Surrogate-model predictions

| compound | theory | remark | ideal work of separation [J m-2] |
|---|---|---|---|
| Pt2Ge3(100) [Pnma] covered by Ti5Te4(110) [I4/m] | ML-r2SCAN+rVV10 | - | 1.54 |
| TiSi2(021) [Cmcm] covered by Cd(0001) [P6_3/mmc] | ML-r2SCAN+rVV10 | - | 1.18 |
| Zr(0001)–aluminium diboride-structured MgB2(10−11) interface | ML-r2SCAN+rVV10 | this method has passed no lab check, and failed one on pairs that react | 3.93 |
| Sr(111)–orthorhombic perovskite-structured CaSnO3(001) interface | ML-r2SCAN+rVV10 | this method failed a lab check: a work of adhesion's change between two substrates | 2.35 |
| Ccce AuSn4(010) on I4/mmm In(001) | ML-r2SCAN+rVV10 | - | 0.83 |
| Hf(0001)–orthorhombic perovskite-structured NaTaO3(001) interface | ML-r2SCAN+rVV10 | this method failed a lab check: a work of adhesion's change between two substrates | 2.39 |
| GaSe(0001) [P6_3/mmc] covered by LaZn5(10-10) [P6/mmm] | ML-r2SCAN+rVV10 | this method failed a lab check: work of separation | 0.67 |
| P42/mnm CrO2(100) on Pnma Co2Si(100) | ML-r2SCAN+rVV10 | - | 2.34 |
| Cu2MgSiSe4(010) [Pmn2_1] covered by HfRu(100) [Pm-3m] | ML-r2SCAN+rVV10 | this method failed a lab check: work of separation | 2.27 |
| Co(0001)–Fe2P-structured Pd2Si(11−21) interface | ML-r2SCAN+rVV10 | this method has passed no lab check, and failed one on pairs that react | 3.41 |
| MgO(100) [Fm-3m] covered by FeF2(110) [P4_2/mnm] | ML-r2SCAN+rVV10 | - | 1.06 |
| Mo2GaC(10-10) [P6_3/mmc] covered by Cu2GeTe3(010) [Imm2] | ML-r2SCAN+rVV10 | - | 0.93 |
| YB12(100) [Fm-3m] covered by FeNi3(100) [Pm-3m] | ML-r2SCAN+rVV10 | - | 4.92 |
| MoB2(10-14) [R-3m] covered by Ta3AlC2(0001) [P6_3/mmc] | ML-r2SCAN+rVV10 | - | 5.19 |
| ThSe2(100) [Pnma] covered by BaTiO3(100) [P4mm] | ML-r2SCAN+rVV10 | - | 0.38 |
| Pm-3m TmAu(100) on Pm-3m YbHg(111) | ML-r2SCAN+rVV10 | - | 2.29 |
| BaZrN2(001) [P4/nmm] covered by CoPt(001) [P4/mmm] | ML-r2SCAN+rVV10 | this method failed a lab check: work of separation | 1.17 |
| I4/mcm Ta2B(101) on Fm-3m Ag(100) | ML-r2SCAN+rVV10 | - | 2.94 |
| CuAlTe2(110) [I-42d] covered by YSi2(11-20) [P6/mmm] | ML-r2SCAN+rVV10 | this method failed a lab check: work of separation | 0.65 |
| CaB2O4(001) [Pbcn] covered by CuAl2(110) [I4/mcm] | ML-r2SCAN+rVV10 | this method failed a lab check: work of separation | 0.63 |
| LiGa(111) [Fd-3m] covered by Nb3Si2(111) [P4/mbm] | ML-r2SCAN+rVV10 | - | 2.12 |
| MgF2(100) [P4_2/mnm] covered by IrO2(101) [P4_2/mnm] | ML-r2SCAN+rVV10 | this method failed a lab check: work of separation | 1.24 |
| Na2HgO2(110) [I4/mmm] covered by FePt(101) [P4/mmm] | ML-r2SCAN+rVV10 | this method failed a lab check: work of separation | 1.51 |
| MoP2(010) [Cmc2_1] covered by HgIn(01-12) [R-3m] | ML-r2SCAN+rVV10 | - | 1.35 |